Surrogate-model predictions

ML-r2SCAN+rVV10 gives Ag (111) deposited on Ag2F (10-10) an ideal work of separation of 1.5 J/m^2.
ML-r2SCAN+rVV10 gives Immm V3B4(110) on P4/nmm TaMoN(001) an ideal work of separation of 3.6 J/m^2.
ML-r2SCAN+rVV10 gives Sm2O2Se (01-11) deposited on RbLuSe2 (10-11) an ideal work of separation of 0.6 J/m^2.
ML-r2SCAN+rVV10 predicts that PtGe (011) deposited on FePt (101) has an ideal work of separation of 2.4 J/m^2.
ML-r2SCAN+rVV10 gives Mg (0001) bonded to N-terminated TaN (10−12) (tungsten carbide structure) (remark: this method has passed no lab check, and failed one on pairs that react) an ideal work of separation of 2.3 J/m^2.
ML-r2SCAN+rVV10 predicts that K(110) on Pd2Si(0001) (Fe2P structure) (remark: this method has passed no lab check, and failed one on pairs that react) has an ideal work of separation of 1.3 J/m^2.
ML-r2SCAN+rVV10 predicts that Pnma ZrPtGe(101) on R-3m NaTmS2(0001) (remark: this method failed a lab check: work of separation) has an ideal work of separation of 1.1 J/m^2.
ML-r2SCAN+rVV10 predicts that P-3m1 Zr5Te6(10-11) on I-42d CdSnP2(110) (remark: this method failed a lab check: work of separation) has an ideal work of separation of 0.9 J/m^2.
ML-r2SCAN+rVV10 gives Ti2N (210) deposited on PtSb (10-10) an ideal work of separation of 3.2 J/m^2.
ML-r2SCAN+rVV10 gives Zr (0001) bonded to TiB (101) (FeB type) (remark: this method has passed no lab check, and failed one on pairs that react) an ideal work of separation of 4.8 J/m^2.
ML-r2SCAN+rVV10 gives Hf3Ge (100) deposited on ScB12 (100) an ideal work of separation of 5.2 J/m^2.
ML-r2SCAN+rVV10 predicts that TbHg (111) deposited on CaI2 (0001) (remark: this method failed a lab check: work of separation) has an ideal work of separation of 0.5 J/m^2.
ML-r2SCAN+rVV10 gives Cmmm Ta5B6(010) on P42/mnm SnO2(100) (remark: this method failed a lab check: work of separation) an ideal work of separation of 2.3 J/m^2.
ML-r2SCAN+rVV10 gives ZrSiSe (001) deposited on tetragonal ZrO2 (001) (remark: this method failed a lab check: work of separation) an ideal work of separation of 1.2 J/m^2.
ML-r2SCAN+rVV10 gives Sc(0001) on Si-ended Mo3Si(110) (A15 structure) (remark: this method has passed no lab check, and failed one on pairs that react) an ideal work of separation of 3.8 J/m^2.
ML-r2SCAN+rVV10 gives Pd16S7 (110) deposited on Ni2Si (100) an ideal work of separation of 3.5 J/m^2.
ML-r2SCAN+rVV10 predicts that IrSi (010) deposited on Y6WO12 (11-20) (remark: this method failed a lab check: work of separation) has an ideal work of separation of 1.4 J/m^2.
ML-r2SCAN+rVV10 gives KHoS2 (0001) deposited on hexagonal Si3N4 (10-10) an ideal work of separation of 0.7 J/m^2.
ML-r2SCAN+rVV10 gives NbRh3 (110) deposited on Ta3AlC2 (0001) an ideal work of separation of 5.7 J/m^2.
ML-r2SCAN+rVV10 gives AlGaN2 (110) [wurtzite (10-10)] deposited on Cu2HgSiS4 (110) an ideal work of separation of 0.9 J/m^2.
ML-r2SCAN+rVV10 predicts that Cmcm ZrSi2(001) on I4/mmm Mn2Au(001) has an ideal work of separation of 2.8 J/m^2.
ML-r2SCAN+rVV10 gives SrCl2 (110) deposited on Ba2ZnSb2 (010) an ideal work of separation of 0.4 J/m^2.
ML-r2SCAN+rVV10 predicts that NiAs (10-11) deposited on ZrGe (001) has an ideal work of separation of 2.6 J/m^2.
ML-r2SCAN+rVV10 gives TiN (100) deposited on BaAgP (10-12) (remark: this method failed a lab check: work of separation) an ideal work of separation of 0.9 J/m^2.